* Sc3PtAu2 (P4/mmm): ML-r2SCAN reflectivity (550 nm) 34.2 %
* NaBaOH3 (P63/mmc, No. 194): ML-r2SCAN longitudinal speed of sound 3.76 km s⁻¹
* Ti4Cr2RuRh2 (I4/mmm): ML-r2SCAN maximum Drude plasma frequency 3.29 eV
* platinum tin phosphide (Pt3SnP7) (P21/m, No. 11): ML-r2SCAN+rVV10 cell volume per atom 16.9 Å³/atom
* RbAgS2O7 (P-1, No. 2): ML-r2SCAN with spin–orbit coupling valence-band spin splitting 0.00 meV
* intermetallic MgIrSn4 (I4/mcm, No. 140): ML-r2SCAN spin polarization at the Fermi level 4 %
* strontium potassium hafnium fluoride (SrK2HfF8) (Pmmm, No. 47): ML-r2SCAN electron effective mass along c 2.70 mₑ
* K4Sb2O7 (C2/c, No. 15): ML-r2SCAN shifted to the HSE06 gap optical anisotropy Δn (589 nm) 0.038